ML-r²SCAN predicts that YCuSe2 [P21/c] has an incompressibility K of 66 GPa.
ML-HSE06 gives ordered Sr3Zr2Mo0.75W0.25O9 [#113] a RI of 2.19.
ML-HSE06 gives Fe8Li16MgO32Sb7 [#1] a μ_0M_s of 0.058 T.
ML-r²SCAN predicts that AgAlTe2 [Pmc21] has an average volume per atom of 31.0 A^3/atom.
ML-r²SCAN predicts that LuO6PtYZn [#146] has a shear-wave speed cs of 2.59 km/s.
ML-r²SCAN gives Ir10LaNb3Si8V2 [#139] a reflectance R(λ_dip) of 47.4 %.
ML-r²SCAN predicts that BaIrNiRh [#160] has an Im ε_inter at ħω = 1.25 eV of 27.5.
ML-r²SCAN predicts that Cu3Nb2O8 [#2] has a vibrational free energy at 50 K of 66.2 meV per atom.
ML-r²SCAN+rVV10 predicts that FrSb [#14] has a pressure coefficient of the band gap dE_g/dP of 66 meV/GPa.
ML-r²SCAN+rVV10 with HSE06 band edges predicts that the SbI3(0001) [R-3]/AlNbO4(001) [C2/m] interface has a conduction band discontinuity ΔEc (positive if higher in SbI3) of -0.91 eV.
ML-r²SCAN+U and HSE06 predicts that ordered MgAl0.8In1.2SnO6 [#146] has a maximum longitudinal piezoelectric coefficient e33* of 0.40 C m⁻².
ML-HSE06 gives Cs2Zr(IO3)6 [R-3] a predicted direct gap Eg,dir with spin-orbit coupling included of 4.81 eV.
ML-r²SCAN+rVV10 predicts that As32Ga16RhSn15 [#5] has an atomization energy per atom of 3.42 eV per atom.
ML-r²SCAN gives B4Ni2V [#71] an Im ε_inter at ħω = 1.25 eV of 26.6.
ML-r²SCAN predicts that As4PdRh3Sr2 [#115] has a CIE L* of 74.0.
ML-HSE06 gives RbBBr3 [Pnnm] a predicted direct gap Eg,dir with spin-orbit coupling included of 5.33 eV.